| Compound | Theory | Remark | Predicted Tauc gap [eV] |
|---|---|---|---|
| amorphous 65.8HfO2–24.8Al2O3–9.4Y2O3 (mol%) | ML-r2SCAN with HSE06's shift | a learned potential made the glass; this method failed a lab check | 5.69 |
| a-TaO0.769N1.154 | ML-r2SCAN with HSE06's shift | a learned potential made the glass; this method failed a lab check | 3.05 |
| a-Al0.56La0.27Hf0.17O1.295N0.193 | ML-r2SCAN with HSE06's shift | a learned potential made the glass; this method failed a lab check | 4.67 |
| a-Si0.66Al0.17Y0.17O0.732N0.732 | ML-r2SCAN with HSE06's shift | a learned potential made the glass; this method failed a lab check | 4.73 |
| amorphous 65.3Ta2O5–34.7WO3 (mol%) | ML-r2SCAN with HSE06's shift | a learned potential made the glass; this method failed a lab check | 4.25 |
| amorphous Ti59Hf34Ge7 oxide | ML-r2SCAN with HSE06's shift | a learned potential made the glass; this method failed a lab check | 4.16 |
| amorphous 89.5SiO2–10.5Ga2O3 (mol%) | ML-r2SCAN with HSE06's shift | a learned potential made the glass; this method failed a lab check | 5.58 |
| amorphous 58.2TiO2–29.1Al2O3–12.8La2O3 (mol%) | ML-r2SCAN with HSE06's shift | a learned potential made the glass; this method failed a lab check | 4.41 |
| a-Si0.82Mg0.18O0.728N0.728 | ML-r2SCAN with HSE06's shift | a learned potential made the glass; this method failed a lab check | 5.14 |
| a-Si11Ge19Se70 | ML-r2SCAN with HSE06's shift | a learned potential made the glass; this method failed a lab check | 1.74 |
| a-Hf0.81Zr0.12Si0.07O0.959N0.694 | ML-r2SCAN with HSE06's shift | a learned potential made the glass; this method failed a lab check | 3.39 |
| amorphous Al59Ta33Cu8 oxide | ML-r2SCAN with HSE06's shift | a learned potential made the glass; this method failed a lab check | 4.72 |
| amorphous Hf50Ti25La15Al10 oxide | ML-r2SCAN with HSE06's shift | a learned potential made the glass; this method failed a lab check | 4.43 |
| amorphous 68HfO2–23SiO2–9SrO (mol%) | ML-r2SCAN with HSE06's shift | a learned potential made the glass; this method failed a lab check | 5.72 |
| a-Ti0.87La0.13O1.178N0.505 | ML-r2SCAN with HSE06's shift | a learned potential made the glass; this method failed a lab check | 3.21 |
| a-Sb31Ge11Sn8Zr50 | ML-r2SCAN with HSE06's shift | a learned potential made the glass; this method failed a lab check | 2.11 |
| amorphous 56.6Al2O3–20.4Ta2O5–23HfO2 (mol%) | ML-r2SCAN with HSE06's shift | a learned potential made the glass; this method failed a lab check | 5.04 |
| a-Sb26Te40S34 | ML-r2SCAN with HSE06's shift | a learned potential made the glass; this method failed a lab check | 0.78 |
| a-BO0.261N0.826 | ML-r2SCAN with HSE06's shift | a learned potential made the glass; this method failed a lab check | 4.68 |
| amorphous 41.7Ta2O5–48.5TiO2–9.8La2O3 (mol%) | ML-r2SCAN with HSE06's shift | a learned potential made the glass; this method failed a lab check | 4.37 |
| a-Sb41Se53S6 | ML-r2SCAN with HSE06's shift | a learned potential made the glass; this method failed a lab check | 1.39 |
| amorphous Si60Ti40 oxynitride with 30% N | ML-r2SCAN with HSE06's shift | a learned potential made the glass; this method failed a lab check | 3.57 |
| amorphous 46.9SiO2–25.7MgO–11.7Al2O3–15.6ZrO2 (mol%) | ML-r2SCAN with HSE06's shift | a learned potential made the glass; this method failed a lab check | 5.80 |
| amorphous As36B33Te31 | ML-r2SCAN with HSE06's shift | a learned potential made the glass; this method failed a lab check | 1.11 |